These calculated values have been blurred a little, so none is exact

At the approximate HSE06 level, a complex of Al-site Hf and Al-site Zr in corundum (Al<sub>2</sub>O<sub>3</sub>) shows a (−/2−) defect level above the top of the valence band of 7.97 eV.
At the approximate HSE06 level, a complex of Ga-site Fe and Ga-site In in β-Ga<sub>2</sub>O<sub>3</sub> shows a (+/0) defect level below the bottom of the conduction band of 3.29 eV.
At the approximate HSE06 level, a vacancy of O next to a vacancy of O in wurtzite BeO (P63mc) shows a (+/0) defect level above the top of the valence band of 4.09 eV.
According to approximate HSE06, a complex of Ga-site Sc and the F interstitial in wurtzite GaN (P6<sub>3</sub>mc, No. 186) (remark: Sc_Ga–F_i(+1) can rearrange into a lower defect; Sc_Ga–F_i can rearrange into a lower defect; the host may rearrange around Sc_Ga–F_i(+1); F_i can rearrange into a lower defect) has a complex binding energy (positive means attraction) for Sc<sub>Ga</sub><sup>×</sup> + F<sub>i</sub><sup>•</sup> ⇌ (Sc<sub>Ga</sub>–F<sub>i</sub>)<sup>•</sup> of 0.3 eV.
At the approximate HSE06 level, migration of the Al<sub>Ga</sub>–V<sub>Ga</sub> pair in zinc-blende GaSb (triply negative) shows a migration barrier in all three dimensions of 2.12 eV.
At the approximate HSE06 level, a complex of Hf-site Sc and an O-site vacancy in m-HfO<sub>2</sub> shows a (2+/+) defect level above the top of the valence band of 0.12 eV.
At the approximate HSE06 level, a complex of Ga on a lattice site and the C interstitial in diamond cubic Si shows a complex binding energy (positive means attraction) for neutral defects of 0.85 eV.
According to approximate HSE06, a complex of Sn-site Nb and a Sn-site vacancy in rutile SnO<sub>2</sub> (remark: the host may rearrange around Nb_Sn–v_Sn(0); Nb_Sn–v_Sn can rearrange into a lower defect; the host may rearrange around v_Sn(-1); v_Sn can rearrange into a lower defect) has a complex binding energy (positive means attraction) for Nb<sub>Sn</sub><sup>•</sup> + V<sub>Sn</sub>′ ⇌ (Nb<sub>Sn</sub>–V<sub>Sn</sub>)<sup>×</sup> of 1.81 eV.
According to approximate HSE06, a complex of C-site B and the F interstitial in 4H-SiC (remark: B_C–F_i(+4) may not be converged) has a complex binding energy (positive means attraction) for B<sub>C</sub><sup>•</sup> + F<sub>i</sub><sup>•</sup> + 2 h⁺ ⇌ (B<sub>C</sub>–F<sub>i</sub>)<sup>••••</sup> of 2.52 eV.
At the approximate r2SCAN level, Au<sub>i</sub> migration in hexagonal BN (singly positive) shows a (0 0 1) in-plane migration barrier of 0.03 eV.
At the approximate HSE06 level, a complex of Si-site B and O-site N in low quartz (SiO<sub>2</sub>) shows a complex binding energy (positive means attraction) for B<sub>Si</sub><sup>×</sup> + N<sub>O</sub><sup>×</sup> ⇌ (B<sub>Si</sub>–N<sub>O</sub>)<sup>×</sup> of 1.37 eV.
At the approximate HSE06 level, a complex of Si-site Mg and the H interstitial in β-Si<sub>3</sub>N<sub>4</sub> shows a complex binding energy (positive means attraction) for Mg<sub>Si</sub>′ + H<sub>i</sub><sup>•</sup> ⇌ (Mg<sub>Si</sub>–H<sub>i</sub>)<sup>×</sup> of 0.49 eV.